Machine-learning estimates, not calculations

Task: estimate the ML-predicted r²SCAN+rVV10 result for cubic yttrium phosphide (100) on top of cubic cadmium telluride (100) (remark: this method failed a lab check: work of separation).
Answer: work of separation 0.62 J/m²

Task: estimate the ML-predicted r²SCAN+rVV10 result for L12 trinickel silicide (111) on top of body-centered cubic tantalum(100).
Answer: work of separation 4.58 J/m²

Q: What does ML-predicted r²SCAN+rVV10 give for Im-3m Li(100) on P63/mmc Re(10-10)?
A: The work of separation is 2.71 J/m².

Q: What does ML-predicted r²SCAN+rVV10 give for cubic ScPt3(111) on top of orthorhombic ruthenium diboride (001)?
A: The work of separation is 3.69 J/m².